Surrogate-model predictions for possibly hypothetical materials (not first-principles results):

ML-HSE06 run on MnNi36Ca3O40 (P-1) finished: largest atomic moment = 4.0 μB
ML-r2SCAN+rVV10 run on CuMgSr4 (P4/mmm) finished: permittivity at 633 nm (ε2) = 6.3
ML-r2SCAN with spin–orbit coupling run on C10H10N2O6Zn (C2/c) finished: valence spin splitting = 0.00 meV
ML-HSE06 run on RaInH5 (Pna21) finished: estimated least direct gap with spin-orbit coupling = 3.92 eV
ML-r2SCAN run on Al9Ni2Y3 (Immm) finished: elastic constant (C66) = 79.1 GPa
ML-r2SCAN shifted to the HSE06 gap run on MgSrOS (Cmc21) finished: refractive index at 589 nm (along c) = 1.97
ML-r2SCAN run on Al2Na2SiO6 (C2/m) finished: estimated least direct gap slope with log volume = -9.27 eV
ML-r2SCAN run on Pd4MgSc2Pr (R-3m) finished: lowest plasmon = 10.9 eV
ML-r2SCAN run on RbGeON (Pca21), T = 300 K finished: median free path (heat carriers) = 18.7 nm
ML-r2SCAN+rVV10 with HSE06 band edges run on CdZnTe2 (P-4m2), interstitial Te, in the growth that favours it most (remark: further charges may be stable) finished: formation energy with Fermi level at valence band top (charge 0) = 1.79 eV
ML-r2SCAN+rVV10 run on Sc2ZrSe5 (Pnma), at 300 K finished: isochoric heat capacity = 1.78 MJ/(m³ K)
ML-r2SCAN+U run on OsMnMg2O6 (I-4) finished: Debye temperature = 543 K
ML-r2SCAN run on Tm2BaO4 (Pnma), T = 300 K finished: lattice thermal conductivity (c) = 5.2 W/(m K)
ML-r2SCAN run on Au4Ir3Co3Pr8 (P4/m) finished: formation energy with spin-orbit coupling = -0.56 eV/atom
ML-r2SCAN run on NiMnLa2N4 (C2/m) finished: size of the spin polarisation at Fermi level = 0.0 %
ML-r2SCAN run on Au5Y4Sr (C2/m) finished: interband ε2 (2 eV) = 7.8
ML-r2SCAN with HSE06 band edges run on CaAl2 on c-BN(001) (remark: this method failed a lab check) finished: hole barrier = 2.79 eV
ML-r2SCAN run on Ga4CaPt2 (R-3m) finished: permittivity at 633 nm (ε1) = -10.5
ML-r2SCAN run on LuDySe6O18 (Cc) finished: mean sound speed = 2.37 km/s
ML-r2SCAN run on AlMg2BO4F2 (Pnma) finished: cohesive energy = 5.89 eV/atom
ML-r2SCAN+rVV10 run on Sn3HgSbP (P21/m) finished: hydrostatic bulk modulus = 37 GPa
ML-r2SCAN and HSE06 run on Be8Cd7MgO16 (I-4) finished: largest clamped film e31f = 1.00 C/m²
ML-r2SCAN run on Zn4Ti3PdLa2 (P-4m2) finished: states at the Fermi level = 0.699 per eV per atom
ML-r2SCAN+rVV10 run on Nb2Zn10CoBa (I4/m) finished: cohesive energy = 2.78 eV/atom